Within ML-DFT (PBEsol), a (114) slab of manganese iron hafnium nitride (MnFeHfN3) [#139] is found to have an electron work function of 3.8 eV.
The (10-11) surface of Ti11RhB24 [R-3m] was studied in ML-DFT (r2SCAN), where its electron work function equals 4.5 eV.
Within ML-r2SCAN+rVV10, a neutral S vacancy in Zn5Al4S11 [P1] (S-rich) is found to have a defect formation enthalpy ΔHf of 3.5 eV.
Within ML-DFT (r2SCAN), intermetallic SrLa4Ag5 [#4] is found to have a bare plasma frequency ωpl of 2.9 eV.
Within ML-HSE06+SOC, In0.3125Al0.6875As/In0.125Al0.875Sb on GaSb(001) (remark: this method failed a lab check) is found to have an Ev(In0.3125Al0.6875As) - Ev(In0.125Al0.875Sb) of -0.4 eV.
Within ML-DFT (r2SCAN), a (312) slab of intermetallic Ca20Zn5Ag2Pt3 [#15] is found to have an E_ads(H) from r2SCAN of -0.8 eV.
Within ML-DFT (r2SCAN), amorphous HfSiO4 with a crystalline MoNb overlayer, interfacial oxygen 4.5 nm⁻² (remark: a learned potential made the glass) is found to have a work of separation with slabs frozen at the interface geometry of 1.6 J/m^2.
amorphous Al2O3 with an Au3Cr overlayer was studied in ML-DFT (r2SCAN) (remark: a learned potential made the glass), where its work of separation with slabs frozen at the interface geometry equals 1.0 J/m^2.
Within ML-r2SCAN+U, bismuth hafnium titanium oxide (BiHf2TiO8) [#65] is found to have a modulus of elasticity in shear of 91 GPa.
CdS/Al0.3125Ga0.6875As0.5Sb0.5 on GaSb(001) was studied in ML-HSE06+SOC (remark: this method failed a lab check), where its Ec(Al0.3125Ga0.6875As0.5Sb0.5) - Ec(CdS) equals 0.5 eV.
the Au(001)–SrO(110) interface was studied in ML-r2SCAN+rVV10 (remark: this method failed a lab check), where its work of interfacial separation per unit area equals 1.3 J/m^2.
A (21-32) slab of intermetallic SrAl5 [#191] was studied in ML-r2SCAN+rVV10, where its surface energy σ equals 1.0 J/m^2.